About these data: all values are estimated by a machine-learned model of the named method and are neither calculated nor measured. Some random noise has been added.

[ML-r2SCAN+rVV10] The work of adhesion (energy per area to part the interface into relaxed surfaces, leaving the impurity where the energy is lower) for the Ag(111)-on-Ti-ended Mn5Si3-type Ti5Si3(0001) interface carrying 4.2e14 atoms/cm² of P (remark: this method has passed no lab check, and failed one on pairs that react) is about 1.6 J/m2.
Note that the ML-r2SCAN relaxed separation work (lower of the values for leaving the impurity on the film or on the substrate) for Si-ended X1 oxyorthosilicate-type La2SiO5(010) covered first with Ti at a dose of 8.1e14 cm^-2 and then with Au(111) (remark: not checked against measurements) is 1.6 J/m².
At the ML-r2SCAN level, the relaxed separation energy per unit area for the Li(110)/α-silicon nitride-type Si3N4(0001) interface after the addition of an amount of Cl equivalent to 0.82 ML (remark: not checked against measurements) is 1.5 J/m².
The interfacial work of separation (both surfaces relaxed, impurity retained by the one that binds it more strongly) obtained with ML-r2SCAN+rVV10 for Co(0001) on delafossite-type PdCoO2(01-12) with 7.3e14 F atoms per square centimetre trapped beneath the film (remark: this method has passed no lab check, and failed one on pairs that react) is about 0.9 J/m².
Within the ML-r2SCAN approximation, the relaxed work of separation (impurity left on the energetically preferred surface) for the Cd(0001)-on-anti-rutile-type Ti2N(110) interface carrying 3.6 atoms of O per square nanometre (remark: not checked against measurements) takes the value about 1.1 J/m2.
System: Au(001) on Hf-ended SrHfO3(101) (orthorhombic perovskite structure) with 3.0 F atoms per square nanometre where the two meet (remark: this method failed a lab check: a work of adhesion's change between two substrates); functional: ML-r2SCAN+rVV10; work of separation (relaxed separated slabs minus the joined interface, per unit area, with the impurity on its preferred side): 1.1 J/m2.
Modelling a film of Sn(100) on B-ended ScB2(0001) (aluminium diboride structure) with O at a coverage of 2/3 ML at the interface (remark: this method has passed no lab check, and failed one on pairs that react) with ML-r2SCAN+rVV10, one finds that the work of adhesion (energy per area to part the interface into relaxed surfaces, leaving the impurity where the energy is lower) is about 0.89 J/m².
With the ML-r2SCAN functional, the work of separation for Pd(001) on rutile-type IrO2(110) with a sheet density of 3.0e14 O atoms per cm² between them (remark: not checked against measurements) works out to 2.0 J/m².
The ML-r2SCAN+rVV10 prediction for the relaxed separation work of the Cu(001)/aluminium diboride-type ScB2(10-11) boundary decorated with a sheet density of 1.2e15 H atoms per cm² (remark: this method has passed no lab check, and failed one on pairs that react) is 1.5 J/m2.
The table lists the ML-r2SCAN interfacial work of separation for Pb(111) bonded to Ta-ended Ta2AlC(0001) (211 MAX structure) with 1.1e15 Cl atoms per square centimetre in between (remark: not checked against measurements) as about 0.1 J/m².
Next is the Cu(001)/ZnO(10-10) (wurtzite structure) interface with 8.0e14 atoms/cm² of F (remark: not checked against measurements), where ML-r2SCAN puts the work of separation (relaxed separated slabs minus the joined interface, per unit area, with the impurity on its preferred side) at about 0.61 J/m².
